Surrogate-model predictions

Calculations on a La–F defect pair (La_Hf–F_O) in polar orthorhombic HfO2 (Pca2_1) with ML-estimated HSE06 yield an Eb for (F_O–La_Hf)^{0} from F_O^{+1} + La_Hf^{-1} (positive means attraction) of 0.44 eV. Calculations on a S–Ag defect pair (S_Si–Ag_Si) in Si-I with surrogate HSE06 yield an Eb for (Ag_Si–S_Si)^{0} from Ag_Si^{-1} + S_Si^{+1} (positive means attraction) of 2.31 eV.